Surrogate-model predictions

We ran ML-estimated r2SCAN+rVV10 on BaF2(110) on top of tetragonal ZrO2(100) and found that its separation work is 0.97 J m⁻².
When NiS(10-11) on top of Nb2O5(100) is calculated with ML-estimated r2SCAN+rVV10 (remark: this method failed a lab check: work of separation), the separation work is 0.92 J m⁻².
When Fm-3m Ir(100) on Pm-3m Pd3Sn(100) is calculated with ML-estimated r2SCAN+rVV10, the separation work is 4.27 J m⁻².
We ran ML-estimated r2SCAN+rVV10 on Al3Sc(111)/ThO2(111) (remark: this method failed a lab check: a work of adhesion's change between two substrates) and found that its ideal work of separation (W_sep) is 0.89 J m⁻².
When HfC(100) on top of CdP2(010) is calculated with ML-estimated r2SCAN+rVV10 (remark: this method failed a lab check: work of separation), the separation work is 0.68 J m⁻².
We ran ML-estimated r2SCAN+rVV10 on Al(001)/Mo-terminated Mo2B(001) (remark: this method has passed no lab check, and failed one on pairs that react) and found that its ideal work of separation (W_sep) is 4.21 J m⁻².
When NbPd3(001) on top of TiAl3(112) is calculated with ML-estimated r2SCAN+rVV10, the separation work is 4.04 J m⁻².
When Pb(110) on top of Zr9S2(101) is calculated with ML-estimated r2SCAN+rVV10, the separation work is 2.4 J m⁻².
We ran ML-estimated r2SCAN+rVV10 on I4/mcm Mo5Si3(101) on P6/mmm La10Si8O3(10-10) and found that its separation work is 2.98 J m⁻².
When Y2MoO6(100) on top of BaSrTi2O6(110) [perovskite (100)] is calculated with ML-estimated r2SCAN+rVV10, the separation work is 1.51 J m⁻².
When NbTe4(100) on top of RuSi(110) is calculated with ML-estimated r2SCAN+rVV10 (remark: this method failed a lab check: work of separation), the separation work is 1.34 J m⁻².
When Nb3S4(10-10) on top of SiC2N4(110) is calculated with ML-estimated r2SCAN+rVV10 (remark: this method failed a lab check: work of separation), the separation work is 0.94 J m⁻².